Machine-learning estimates for known or invented materials (not calculations).

formula & method & interface energy [J/m²] \\
\hline
SiGe(110)/YRh5 interface & ML-DFT (r2SCAN) & -2.52 \\
YAg on O-terminated diamond(110) & ML-DFT (r2SCAN) & -4.03 \\